# ML estimates for possibly hypothetical materials (not calculations)

compound  symmetry  system  theory  remark  result
tetragonal BeNb4NiSi2Ta4  P4/nbm  -  ML-LDA  -  modulus of elasticity in shear 126 GPa
monoclinic Ag2O7P2Pd  C2/c  phosphorus self-interstitial, in the growth limit that most favours this defect  ML-r²SCAN with HSE06 band edges  further charges may be stable  defect formation energy at mid-gap 6.8 eV
1L Bi2Te3/ZrTe2 interface  -  -  ML-r²SCAN+rVV10 with HSE06 band edges  this method failed a lab check  n-type Schottky barrier height -0.1 eV
Sc11Mg4Hf5As20  I4/m  neutral Mg vacancy, Mg-rich  ML-r²SCAN  -  defect formation enthalpy ΔHf 2.2 eV
trigonal Hf5O12Rb4  P-3  (10-10)-oriented surface, from the bulk band edges  ML-r²SCAN  -  IP 4.6 eV
In0.3125Ga0.6875As/AlP0.3125Sb0.6875 on GaSb(001)  -  -  ML-HSE06 + SOC  this method failed a lab check  conduction band step from the first layer to the second layer 0.9 eV
orthorhombic K3O4V  Pnma  (310)-oriented surface  ML-r²SCAN+rVV10  -  surface energy per unit area 0.5 J m⁻²
gold in copper at 800 K  -  -  ML-r²SCAN  -  free energy of grain boundary segregation -0.3 eV
PbNiSi2O6  C2/c  N on Si's site  ML-r²SCAN with HSE06 band edges  further charges may be stable  E(+/0) - E_VBM 1.3 eV
hexagonal LaSeF(10-12) with a tetragonal AlInAs2(100) [zincblende (110)] overlayer  -  -  ML-r²SCAN+rVV10 with HSE06 band edges  -  valence band step from the substrate to the film 1.4 eV
I4/mmm CaO2(001) on R-3m KPrO2(0001), fit 2  -  -  ML-r²SCAN+rVV10  this method failed a lab check  work of separation 0.2 J m⁻²
amorphous tantalum germanium oxynitride (Ge/(Ta+Ge) = 0.45, N/(N+O) = 0.07)  -  -  an ML model of a learned potential  -  mass density 5.4 g/cm^3
ScMnCo2Si2  P21/m  -  ML-r²SCAN  -  formation energy per atom -0.6 eV/atom
Mg2W3O8  R3m  at 300 K  ML-r²SCAN  -  isotopically pure lattice thermal conductivity 19 W/(m·K)
orthorhombic O3Ru  Ama2  -  ML-r²SCAN  -  estimated band gap 0.0 eV
interface between In(101) and Y2O3(110)  -  -  ML-r²SCAN+rVV10 with HSE06 band edges  -  n-type Schottky barrier height 1.9 eV
ZrGe on H-terminated diamond(111)  -  -  ML-r²SCAN  -  interface energy 0.5 J m⁻²
tetragonal BMg3N3  P4/mmm  300 K  ML-r²SCAN  -  isotopically pure lattice thermal conductivity 16 W/(m·K)
tetragonal ordered AgIn0.5Ga0.5Te2  I-4  barium substituting for indium  ML-DD-RSH-CAM  further charges may be stable  E(+/0) - E_VBM 0.1 eV
orthorhombic LaNb8O14  Pbam  -  ML-r²SCAN  -  incompressibility 199 GPa
amorphous Ge0.7Hf0.3O1.71N0.19 on GaN  -  -  ML-r²SCAN with hybrid band edges  a learned potential made the glass; this method failed a lab check  conduction-band offset ΔEc (insulator relative to the semiconductor) 1.2 eV
triclinic C24H28N2O6  P-1  -  ML-HSE06  -  formation energy per atom -0.3 eV/atom
a-Sn0.7Ca0.3O1.7/1L WS2 gate stack  -  -  ML-r²SCAN with hybrid band edges  a learned potential made the glass; this method failed a lab check  conduction-band offset ΔEc (insulator relative to the semiconductor) -0.5 eV
amorphous Zr44Si26Hf16Al14 oxide  -  -  ML-r²SCAN+rVV10  a learned potential made the glass  ΔEf -3.4 eV/atom